1. Pd3Sn/H-terminated diamond(111) Schottky junction: ML-r²SCAN with HSE06 band edges (remark: this method failed a lab check) electron barrier 4.7 eV
2. YRh2/InGaP2(110) Schottky junction: ML-r²SCAN with HSE06 band edges (remark: this method failed a lab check) electron barrier 0.7 eV
3. MgIr2/CdZnTe2(001) Schottky junction: ML-r²SCAN with HSE06 band edges (remark: this method failed a lab check) electron barrier 0.6 eV
4. LaRh3/CdSe(0001) Schottky junction: ML-r²SCAN with HSE06 band edges (remark: this method failed a lab check) electron barrier -0.6 eV
5. TaPd3/Si(100) Schottky junction: ML-r²SCAN with HSE06 band edges (remark: this method failed a lab check) electron barrier 0.6 eV
6. LaB6 on AlGaN2(10-10): ML-r²SCAN with HSE06 band edges (remark: this method failed a lab check) electron barrier 1.6 eV
7. LaPt5 on Si(001): ML-r²SCAN with HSE06 band edges (remark: this method failed a lab check) electron barrier 0.6 eV
8. TiSb2 on Si(001): ML-r²SCAN with HSE06 band edges (remark: this method failed a lab check) electron barrier 0.4 eV